| formula | symmetry | system | functional | remark | result |
|---|---|---|---|---|---|
| CsLu2CuSe4 | Cmcm | - | ML-r2SCAN+rVV10 | - | predicted direct band gap 1.23 eV |
| Y2C in contact with AlSb(001) | - | - | ML-r2SCAN with HSE06 band edges | this method failed a lab check | hole barrier height 0.99 eV |
| orthorhombic SrNdMn4PC2S | Cmcm | - | ML-r2SCAN | - | percentage of solar radiation absorbed by an opaque slab 54.9 % |
| tetragonal Ag4ZrF10 | I4/m | - | ML-r2SCAN | - | tensile modulus 47.5 GPa |
| triclinic BaV2O2Cl8 | P-1 | - | ML-r2SCAN+rVV10 and r2SCAN | - | mean energy of the longitudinal polar phonons 26.8 meV |
| orthorhombic Nb16Cr3Sn3O48 | Pmm2 | - | ML-r2SCAN+U | - | ρλ along the most favorable axis 51.8 ×10⁻¹⁶ Ω m² |
| monoclinic Al4SiO8 | C2/m | - | ML-r2SCAN | - | vibrational Helmholtz free energy at 298 K 85 meV per atom |
| hexagonal Ac3AgSnSe7 | P63 | - | ML-r2SCAN+rVV10 and r2SCAN | - | highest polar longitudinal optical phonon frequency 257 cm⁻¹ |
| monoclinic CaY2Be2P4ON10 | Pc | - | ML-r2SCAN shifted to the HSE06 gap | - | α at 589 nm (direct transitions only) 0.0 per μm |
| tetragonal Sr3Ti5Ge13Rh12 | I4/mmm | - | ML-r2SCAN | - | bulk resistivity times mean free path along the axis where the product is largest 94 ×10⁻¹⁶ Ω m² |
| monoclinic Ag2SiO3 | P21/c | neutral Ag vacancy | ML-r2SCAN | - | vacancy-induced Δμ_tot 0.660 μ_B |
| monoclinic CaSb2Si4O12 | C2/c | - | ML-r2SCAN | - | C13 35 GPa |